Machine-learning estimates, not calculations

P213 RhSi(100) on P6/mmm MgB2(10-10) by ML-r2SCAN+rVV10 → work of separation 2.7 J/m²
Ti (10-10)/Ag2BaGeS4 (001) by ML-r2SCAN+rVV10 (remark: this method failed a lab check: work of separation) → work of separation 3 J/m²
Ta2C (01-11)/Ag2SO4 (011) by ML-r2SCAN+rVV10 (remark: this method failed a lab check: work of separation) → work of separation 2.2 J/m²
ZrB12 (110)/VRh3 (110) by ML-r2SCAN+rVV10 → work of separation 5.4 J/m²
Rb2ZnCl4 (001)/BaCl2 (100) by ML-r2SCAN+rVV10 → work of separation 0.3 J/m²
Si (111)/BP (110) by ML-r2SCAN+rVV10 → work of separation 2.3 J/m²
SrPd5 (10-10)/Ta (100) by ML-r2SCAN+rVV10 → work of separation 5.4 J/m²
Pb (111)/WO3 (001) interface by ML-r2SCAN+rVV10 (remark: this method failed a lab check: a work of adhesion's change between two substrates) → work of separation 0.6 J/m²